Predictions of a model fitted to DFT for materials that may not exist (not calculations)

[ML-r2SCAN with HSE06 band edges] NbRuSb (space group F-43m), germanium-for-antimony substitution (Ge_Sb), growth conditions most conducive to defect formation (remark: further charges may be stable): defect formation energy at mid-gap = 0.45 eV
[ML-r²SCAN] a-WO3-ZnO (41 mol% ZnO, balance WO3) (remark: a learned potential made the glass): zero-frequency dielectric constant = 10.9
[ML-HSE06] MgCu4O5 (space group P3m1): clamped-ion dielectric permittivity ε(∞) = 4.86
[ML-r2SCAN+rVV10] C14H13IN2O5 (space group P-4n2) (remark: without LO-TO splitting): ω_max(Γ) = 3294 cm-1
[ML-r2SCAN+rVV10] a-In2O3-MgO-SnO2-SiO2 (30.9 mol% MgO, 25.5 mol% SnO2 and 9.4 mol% SiO2, balance In2O3) (remark: a learned potential made the glass): density = 5.89 g cm⁻³
[ML-r²SCAN] amorphous Ti55Sb37Mg8 oxynitride with 22% N (remark: a learned potential made the glass): formation energy per atom = -2.04 eV atom⁻¹
[ML-r2SCAN+rVV10 with HSE06 band edges] Na (110)/rutile-type ZnF2 (110): barrier height ΦBn = 0.37 eV
[ML-r²SCAN] CaMgSi2As3N (space group C2/m) (remark: without LO-TO splitting): ω_max(Γ) = 896 cm-1